Neither calculated nor measured, every value below is a machine-learned model's estimate of what the named method would find. Some random noise has been added.

The binding energy (drop in energy from two distant neutral defects to one neutral pair) for a pair of adjacent defects in Si (Fd-3m) comprising Hf at an interstitial site and Ag occupying one Si site, according to surrogate HSE06, is about 2.27 eV.
The predicted pair binding energy (neutral charge states, negative if unbound) for the nearest-neighbour pair of Au at an interstitial site and one Cu atom in an interstitial position in zinc-blende GaP, using surrogate HSE06, is 1.4 eV.
With the surrogate r2SCAN functional, the bulk-to-interface transfer energy (dopant energy at the best interface site minus that in the semiconductor) for a substitutional Sb atom at the boundary between Si(111) and a film of Ni3Sn4 (remark: an idealized interface) works out to -1.1 eV.
For the relaxed work of adhesion of Ni(001) on O-ended delafossite-type PtCoO2(0001) with 6.3e14 H atoms per square centimetre between them (remark: this method has passed no lab check, and failed one on pairs that react), surrogate r2SCAN+rVV10 yields about 2.78 J/m².
